# Approximate values from a learned model for real and hypothetical materials (not first-principles results)

At the ML-DFT-PBEsol level, tetragonal Nb2FeGeN (space group I4/mmm, #139) shows an estimated band gap of 0.0 eV.

According to ML-DFT (r2SCAN), the (111) surface of CaYSn (space group F-43m) has a surface energy per unit area of 0.6 J m-2.

At the ML-r2SCAN with HSE06 band edges level, V_As in tetragonal ZnAl2SiAs4 (space group I-42m, #121) (remark: further charges may be stable) shows a (0/-) level relative to the valence band maximum of 1.1 eV.

According to ML-DFT (r2SCAN), cubic AsPdSe (space group P2_13, #198) has a plasma frequency of 3.5 eV.

According to ML-r2SCAN+rVV10, ML BiOI in contact with CoSi2 (111) has an unrelaxed separation energy per unit area of 0.3 J m-2.

At the ML-RPBE level, a (110)-oriented surface of monoclinic Zn3Sb2As4 (space group C2/c, #15) shows an adsorption energy of atomic hydrogen at the GGA-RPBE level of 0.3 eV.

At the ML-DFT (r2SCAN) level, a (011)-oriented surface of triclinic Ca4MoN4 (space group P-1, #2) shows a surface energy per unit area of 0.9 J m-2.

At the ML-DFT (r2SCAN) level, a Cr3Si/Ga2AsSb (001) Schottky contact shows a specific interfacial energy of 2.0 J m-2.

At the ML-hybrid DFT (HSE06) level, orthorhombic LaMgIn2Bi6 (space group Cmmm, #65) shows an estimated band gap of 0.0 eV.

At the ML-DFT (r2SCAN) level, rhombohedral SrRuAl4As2 (space group R-3m, #166) shows a rigidity modulus of 44 GPa.

According to ML-r2SCAN+rVV10, triclinic Np2HgBr3Cl3 (space group P1, #1) (for T = 300 K) has a κ_lat without phonon-isotope scattering of 0.7 W m-1 K-1.

According to ML-DFT (r2SCAN), a (001)-oriented surface of orthorhombic V (space group Pmma, #51) has an E_vac − EF of 4.3 eV.

According to ML-hybrid DFT (HSE06), amorphous Ge96Y4 oxide (remark: a learned potential made the glass) has an estimated band gap (tail states included) of 4.8 eV.

According to ML-DFT (r2SCAN), KCaScF6 (space group P-31c) has an ε_inf of 1.9.

At the ML-hybrid DFT (HSE06) level, glassy As14Sb7Te79 (at.%) (remark: a learned potential made the glass) shows an estimated band gap excluding tail states of 1.1 eV.

At the ML-r2SCAN0 level, triclinic LiTaAlPO7 (space group P1, #1) shows an estimated band gap of 6.8 eV.

At the ML-DFT (r2SCAN) level, orthorhombic Tc5Mn (space group Cmmm, #65) shows a K0 of 253 GPa.

According to ML-r2SCAN with HSE06 band edges, V_S in monoclinic BaSb2S4 (space group P2_1/c, #14) (in the growth regime where the defect forms most readily) (remark: further charges may be stable) has a formation energy (EF = Eg/2) of 0.9 eV.

According to ML-DFT (r2SCAN), Y6MnSi2O14 (space group P1) (at 300 K) has a κ_lat without phonon-isotope scattering of 2.7 W m-1 K-1.

According to ML-r2SCAN+rVV10, orthorhombic Ba2PtSn6 (space group Amm2, #38) has a rigidity modulus of 26 GPa.

At the ML-DFT (r2SCAN) level, a dilute solid solution of arsenic in body-centered cubic Ti shows a heat of solution with respect to the pure elemental solute of -1.9 eV.

At the ML-hybrid DFT (HSE06) level, monoclinic Rb8MgNp4Cu3Br24 (space group C2/m, #12) shows an estimated band gap of 1.4 eV.

According to ML-DFT (r2SCAN), a neutral O vacancy in C13H17N3O (space group P21) (O-rich) has a ΔEf of 3.1 eV.

According to ML-r2SCAN, quasi-harmonic to first order, cubic Ti6Co16Ge7 (space group Fm-3m, #225) has a r²SCAN orientation-averaged coefficient of linear thermal expansion at room temperature of 10 ppm/°C.

According to ML-hybrid DFT (HSE06), V_As in orthorhombic BeSnAsP (space group I2_12_12_1, #24) (remark: further charges may be stable) has a (0/-) level relative to the valence band maximum of 0.8 eV.

According to ML-DFT (r2SCAN), monoclinic SrNdGaGeO6 (space group P2_1, #4) has a K0 of 189 GPa.

According to ML-r2SCAN+U, monoclinic BaMo2O2(Bi2O7)2 (space group P2_1/c, #14) has a mh* of 5 mₑ.

At the ML-DFT (r2SCAN) level, amorphous Y45Sb34W21 oxide (remark: a learned potential made the glass) shows an ε(0) of 15.

At the ML-hybrid DFT (HSE06) level, trigonal Cs2Zr6Te9 (space group P3, #143) shows an estimated band gap of 0.0 eV.

At the ML-r2SCAN+rVV10 level, YOF (0001) covered by ThGe (100) (remark: this method failed a lab check) shows a work of interfacial separation of 0.5 J m-2.

According to ML-DFT (r2SCAN), orthorhombic Pr2Rh5In4 (space group Fmmm, #69) has a rigidity modulus of 43 GPa.

At the ML-DFT (r2SCAN) level, amorphous As91Sc9 oxynitride with 29% N (remark: a learned potential made the glass) shows an estimated band gap (tail states included) of 2.5 eV.